Surrogate-model predictions

With estimated r²SCAN+rVV10, we obtain for fcc Co(111) deposited on SrMg(100) a work of separation of 2.4 J m-2.
With estimated r²SCAN+rVV10, we obtain for CuTe(001) deposited on La2TiO5(001) (remark: this method failed a lab check: work of separation) a work of separation of 0.4 J m-2.
Calculations on rhombohedral Ga2O3(10-11) deposited on SiO2(100) [I-42d] with estimated r²SCAN+rVV10 yield a work of separation of 2.1 J m-2.
With estimated r²SCAN+rVV10, we obtain for Pm-3m ThRh3(100) on Cmcm BaZnOS(001) (remark: this method failed a lab check: work of separation) a work of separation of 1.8 J m-2.
With estimated r²SCAN+rVV10, we obtain for Pt2Si(100) deposited on RbLuS2(10-14) (remark: this method failed a lab check: work of separation) a work of separation of 0.9 J m-2.
With estimated r²SCAN+rVV10, we obtain for fcc Co(100) deposited on AlB2(0001) a work of separation of 4.8 J m-2.
Calculations on CoGa(110) deposited on Y2BiO2(103) with estimated r²SCAN+rVV10 yield a work of separation of 1.5 J m-2.
Calculations on Ti2AlC(0001) deposited on SrF2(111) with estimated r²SCAN+rVV10 (remark: this method failed a lab check: work of separation) yield a work of separation of 0.9 J m-2.
With estimated r²SCAN+rVV10, we obtain for Zn(0001) deposited on ZnO(10-10) (remark: this method failed a lab check: work of separation) a work of separation of 1.2 J m-2.
With estimated r²SCAN+rVV10, we obtain for MnPt(110) deposited on KLaTe2(01-12) (remark: this method failed a lab check: work of separation) a work of separation of 1.3 J m-2.
Calculations on NiAl(110) deposited on CdO(100) with estimated r²SCAN+rVV10 (remark: this method failed a lab check: work of separation) yield a work of separation of 1.4 J m-2.
Calculations on Sc2C(01-11) deposited on HgCdO2(100) with estimated r²SCAN+rVV10 (remark: this method failed a lab check: work of separation) yield a work of separation of 5.9 J m-2.
Calculations on Pt(100) deposited on Ca4P2O(001) with estimated r²SCAN+rVV10 (remark: this method failed a lab check: work of separation) yield a work of separation of 2.5 J m-2.
Calculations on Au(111) deposited on YNiSb(110) with estimated r²SCAN+rVV10 (remark: this method failed a lab check: work of separation) yield a work of separation of 2.2 J m-2.
Calculations on P4/nmm LaOBr(001) on Pnma Sb2Se3(100) with estimated r²SCAN+rVV10 yield a work of separation of 0.2 J m-2.
Calculations on Fm-3m LaSe(100) on P213 FeSi(100) with estimated r²SCAN+rVV10 (remark: this method failed a lab check: work of separation) yield a work of separation of 2.8 J m-2.
With estimated r²SCAN+rVV10, we obtain for Sb2Te2Se(0001) deposited on TaVO5(101) a work of separation of 0.2 J m-2.
With estimated r²SCAN+rVV10, we obtain for SrAg5(0001) deposited on Ho2O2Se(0001) (remark: this method failed a lab check: work of separation) a work of separation of 1 J m-2.
Calculations on NiGe(001) deposited on Pr2O2Se(0001) with estimated r²SCAN+rVV10 (remark: this method failed a lab check: work of separation) yield a work of separation of 1.1 J m-2.
With estimated r²SCAN+rVV10, we obtain for NbAs(101) deposited on TbVO4(110) (remark: this method failed a lab check: work of separation) a work of separation of 1.4 J m-2.
Calculations on CaS(100) deposited on BP(100) with estimated r²SCAN+rVV10 yield a work of separation of 0.9 J m-2.
Calculations on SrBiO3(10-1) deposited on RbTmO2(10-14) with estimated r²SCAN+rVV10 yield a work of separation of 0.9 J m-2.
With estimated r²SCAN+rVV10, we obtain for K2PdCl6(111) deposited on hexagonal MoS2(0001) a work of separation of 0.2 J m-2.
Calculations on Po(100) deposited on Ag2O(110) with estimated r²SCAN+rVV10 (remark: this method failed a lab check: work of separation) yield a work of separation of 1.1 J m-2.
With estimated r²SCAN+rVV10, we obtain for Nb3B2(100) deposited on ZrS2(0001) (remark: this method failed a lab check: work of separation) a work of separation of 1.9 J m-2.
Calculations on PtP2(100) deposited on SrCN2(01-12) with estimated r²SCAN+rVV10 yield a work of separation of 0.7 J m-2.
Calculations on P63/mmc Hf(10-11) on Pbam Y4C5(010) with estimated r²SCAN+rVV10 yield a work of separation of 3.9 J m-2.
With estimated r²SCAN+rVV10, we obtain for WTe2(001) deposited on NbTe4(111) a work of separation of 0.2 J m-2.
With estimated r²SCAN+rVV10, we obtain for Im-3m W(100) on Pmn21 Te2SO7(010) (remark: this method failed a lab check: work of separation) a work of separation of 1.1 J m-2.
With estimated r²SCAN+rVV10, we obtain for CrN(100) deposited on CaGa4O7(100) a work of separation of 2.5 J m-2.
Calculations on YSb(100) deposited on MgSe2(100) with estimated r²SCAN+rVV10 (remark: this method failed a lab check: work of separation) yield a work of separation of 1 J m-2.
With estimated r²SCAN+rVV10, we obtain for Cu(111) deposited on Ni2B(101) a work of separation of 3.6 J m-2.